Estimated by a model fitted to DFT

CuPd(110) on a Pb-terminated lead titanate (100) substrate by ML-r2SCAN+rVV10 (remark: this method failed a lab check: a work of adhesion's change between two substrates) -> work of separation 1.15 J/m²
Fd-3m Ti2C(111) on Im-3m W(111) by ML-r2SCAN+rVV10 -> work of separation 4.69 J/m²
film of tetragonal dizirconium silicide (211) on C49 zirconium disilicide (021) by ML-r2SCAN+rVV10 -> work of separation 3.08 J/m²
film of fcc copper(100) on half-Heusler lithium zinc nitride (100) by ML-r2SCAN+rVV10 (remark: this method failed a lab check: work of separation) -> work of separation 1.84 J/m²
film of trigonal titanium ditelluride (0001) on tetragonal Ta<sub>2</sub>Ni(211) by ML-r2SCAN+rVV10 -> work of separation 1.91 J/m²
film of cubic LaCd(111) on cubic rubidium selenide (111) by ML-r2SCAN+rVV10 (remark: this method failed a lab check: work of separation) -> work of separation 0.86 J/m²
film of cubic TiIr<sub>3</sub>(100) on hexagonal holmium(10-10) by ML-r2SCAN+rVV10 -> work of separation 4.85 J/m²
film of α-ThSiO<sub>4</sub>(100) on zircon-type gadolinium vanadate (100) by ML-r2SCAN+rVV10 -> work of separation 1.78 J/m²
lead(001) on a ruthenium diboride (210) substrate by ML-r2SCAN+rVV10 (remark: this method has passed no lab check, and failed one on pairs that react) -> work of separation 1.51 J/m²
film of hexagonal vanadium aluminum carbide (0001) on tetragonal barium orthoplumbate (001) by ML-r2SCAN+rVV10 (remark: this method failed a lab check: work of separation) -> work of separation 3.71 J/m²
film of orthorhombic Pd<sub>3</sub>S(001) on α-Ti<sub>3</sub>AlC<sub>2</sub>(0001) by ML-r2SCAN+rVV10 -> work of separation 4.45 J/m²
film of hexagonal niobium nitride (10-10) on orthorhombic tin sesquisulfide (001) by ML-r2SCAN+rVV10 (remark: this method failed a lab check: work of separation) -> work of separation 0.4 J/m²
film of hexagonal lead iodide (0001) [4H polytype] on tetragonal bismuth oxybromide (001) by ML-r2SCAN+rVV10 -> work of separation 0.19 J/m²
P63mc MoN(10-11) on Fm-3m Ag(111) by ML-r2SCAN+rVV10 -> work of separation 2.13 J/m²
Fm-3m Au(110) on P-3m1 Ag2F(10-10) by ML-r2SCAN+rVV10 -> work of separation 1.66 J/m²
film of fluorite-type nickel disilicide (110) on cubic yttrium dihydride (111) by ML-r2SCAN+rVV10 -> work of separation 1.85 J/m²